Calculated results with some random noise added

4H-SiC [P63mc], Ga_Si substitutional defect and Mg on the Si sublattice side by side / approximate HSE06 / 0/-1 thermodynamic level (from VBM) 0.49 eV
rock-salt MgO, complex of a single F atom replacing O and Sc substituting for Mg at nearest-neighbour separation / approximate HSE06 (remark: at or just beyond a band edge in HSE06) / ε(0/-1) referenced to the valence band edge 6.8 eV
wurtzite AlN [P63mc], O in place of one N atom / approximate HSE06 / transition level for +1/-1 relative to the VBM 5.67 eV
monoclinic HfO2 [P21/c], Ca on the Hf site next to Lu in place of one Hf atom / approximate HSE06 (remark: the host may rearrange around Ca_Hf–Lu_Hf(0); the host may rearrange around Ca_Hf(0)) / neutral complex dissociation energy 0.38 eV
crystalline InGaZnO4, with Ga and Zn ordered in rows, Mg replacing a Zn atom next to a V_O vacancy / approximate HSE06 / complex binding energy with E_F at mid-gap -0.72 eV
fluorite CaF2, complex of one O atom in place of a host F atom and the Na_Ca substitutional defect at nearest-neighbour separation / approximate HSE06 / energy gain upon Na_Ca(-1) + O_F(-1) → Na_Ca–O_F(-2) -0.75 eV
h-BN [P63/mmc], C on N's site next to O on N's site / approximate HSE06 / stabilization energy of the pair in C_N(-1) + O_N(+1) → C_N–O_N(0) 1.66 eV
hafnon, HfSiO4, nearest-neighbour configuration of Al substituting for Si and one Si atom in place of a host Hf atom / approximate HSE06 (remark: Al_Si–Si_Hf can rearrange into a lower defect) / defect-pair binding energy for Al_Si(-1) + Si_Hf(-2) → Al_Si–Si_Hf(-3) -0.29 eV